Within ML-r2SCAN+D4, Cd3(SeO3)2Cl2 [No. 12] (remark: without LO-TO splitting) is found to have a top zone-centre optical mode of 844 1/cm.
Within ML-r2SCAN meta-GGA, the Mg7B (103) surface [No. 139] is found to have an E_surf of 0.76 J/m².